BiO2 (dibismuth tetroxide) (space group P21/c); ML-GW (G0W0@r2SCAN); estimated least direct gap with spin-orbit coupling 2.04 eV
PdS2 (palladium disulfide) (space group Fd-3m); ML-r2SCAN+rVV10; distance to the next conduction band 0.08 eV